| crystal | symmetry | system | theory | remark | ionisation energy [eV] |
|---|---|---|---|---|---|
| tetragonal Ho₂CuO₄ | I4/mmm | (112) surface | ML-r2SCAN | 4f levels left out | 5.7 |
| Cs2K2Tl3Br11 | I41/a | (001) surface | ML-r2SCAN+rVV10 | - | 6.4 |